# Machine-learning estimates for known or invented materials

At the ML-HSE06 on a learned potential's paths level, migration of the O vacancy in MoO₆U (space group P2₁/c, #14) (ion charge: -2, path: the easiest) shows a migration barrier of 0.74 eV. According to ML-r2SCAN on a learned potential's paths, migration of the Cd vacancy in CdSe (space group F4̄3m, #216) (ion charge: 2, path: the easiest) has a migration barrier of 0.88 eV. According to ML-r2SCAN on a learned potential's paths, C migration by the interstitial mechanism in Zr4GeC2Sb (space group P-6m2) (path: the easiest) has a migration barrier of 0.95 eV. At the ML-r2SCAN on a learned potential's paths level, Mg migration by the vacancy mechanism in MgV2O6 (space group C2/m) (charge: 2, path: the easiest) shows a migration barrier of 1.00 eV. According to ML-r2SCAN on a learned potential's paths, migration of the Cu vacancy in CuMn₂Ti₃ (space group P4/mmm, #123) (path: the easiest) has a migration barrier of 0.99 eV. According to ML-r2SCAN on a learned potential's paths, migration of the Co vacancy in BCo₂ (space group I4/mcm, #140) (path: the easiest) has a migration barrier of 1.53 eV. At the ML-HSE06 on a learned potential's paths level, migration of the Ba vacancy in As₈Ba₅ (space group C2/m, #12) (ion charge: 2, path: the easiest) shows a migration barrier of 1.10 eV. According to ML-r2SCAN on a learned potential's paths, migration of the Zr vacancy in TeZr₃ (space group Pm3̄n, #223) (path: the easiest) has a migration barrier of 0.77 eV. According to ML-r2SCAN+rVV10 on a learned potential's paths, migration of the O vacancy in OSn (space group Pnma, #62) (ion charge: -2, path: the easiest) has a migration barrier of 0.75 eV. According to ML-r2SCAN on a learned potential's paths, migration of the Mg vacancy in CdMgO₄Zn₂ (space group Pmn2₁, #31) (ion charge: 2, path: the easiest) has a migration barrier of 1.91 eV. According to ML-r2SCAN on a learned potential's paths, P migration by the vacancy mechanism in In3P6N13 (space group R3m) (charge: 3, path: the easiest) has a migration barrier of 2.73 eV. At the ML-r2SCAN on a learned potential's paths level, migration of the O vacancy in Ca₂OSiSr (space group P4/mmm, #123) (path: the easiest) shows a migration barrier of 3.19 eV. According to ML-HSE06 on a learned potential's paths, migration of the Se vacancy in Pb₂Rb₂Se₃ (space group C2/c, #15) (ion charge: 2, path: the easiest) has a migration barrier of 0.63 eV. According to ML-r2SCAN on a learned potential's paths, Ca migration by the vacancy mechanism in CaZrO3 (space group Pnma) (charge: 2, path: the easiest) has a migration barrier of 2.88 eV. At the ML-HSE06 on a learned potential's paths level, H migration by the vacancy mechanism in GeH2TeO6 (space group P1) (charge: 1, path: the easiest) shows a migration barrier of 1.09 eV. At the ML-r2SCAN on a learned potential's paths level, Scᵢ migration in LaO₆Sc₃ (space group Ia3̄, #206) (ion charge: 2, path: the easiest) shows a migration barrier of 1.37 eV. According to ML-r2SCAN on a learned potential's paths, migration of the B vacancy in B₂Co₂Gd (space group I4/mmm, #139) (path: the easiest) has a migration barrier of 3.53 eV. At the ML-HSE06 on a learned potential's paths level, Baᵢ migration in Ba₃Bi₄Te₁₂Tm₂ (space group C2/m, #12) (ion charge: 1, path: the easiest) shows a migration barrier of 1.00 eV. According to ML-r2SCAN on a learned potential's paths, migration of the Ge vacancy in GeTi (space group Pnma, #62) (path: the easiest) has a migration barrier of 0.61 eV. At the ML-r2SCAN on a learned potential's paths level, Agᵢ migration in AgF₆Ru₂ (space group C2/m, #12) (path: the easiest) shows a migration barrier of 0.14 eV. According to ML-r2SCAN on a learned potential's paths, O migration by the interstitial mechanism in Hf3Re6Bi4Pd6O39 (space group Pm) (path: the easiest) has a migration barrier of 1.28 eV. At the ML-r2SCAN on a learned potential's paths level, migration of the O vacancy in NbO₅SiYb (space group P1̄, #2) (path: the easiest) shows a migration barrier of 1.04 eV. At the ML-HSE06 on a learned potential's paths level, Liᵢ migration in BaGdLiTe₃ (space group Cmcm, #63) (ion charge: 1, path: the easiest) shows a migration barrier of 0.54 eV. At the ML-r2SCAN on a learned potential's paths level, Cu migration by the vacancy mechanism in CuS2 (space group Pa-3) (path: the easiest) shows a migration barrier of 1.11 eV.